Estimates for ideal, clean interfaces

compound; theory; remark; work of separation [J m⁻²]
cubic OsSi(100) covered by tetragonal Ca4As2O(001); ML-estimated r2SCAN+rVV10; -; 2.58
hexagonal Co(10-10) covered by cubic Yb(100); ML-estimated r2SCAN+rVV10; -; 2.8
I-42d CuGaSe2(110) on R-3m RbSmSe2(10-11); ML-estimated r2SCAN+rVV10; -; 0.36
trigonal SrMg2N2(0001) covered by monoclinic V2O5(001); ML-estimated r2SCAN+rVV10; -; 1.3
P6/mmm YGa2(10-11) on Cmcm CrB(111); ML-estimated r2SCAN+rVV10; -; 2.77
Fm-3m Li2S(111) on Fm-3m K2S(110); ML-estimated r2SCAN+rVV10; -; 0.4
Pm-3m LaPd3(100) on Fm-3m Ag(111); ML-estimated r2SCAN+rVV10; -; 2.54
cubic CeO2(111) covered by orthorhombic ScGe2(010); ML-estimated r2SCAN+rVV10; this method failed a lab check: work of separation; 1.99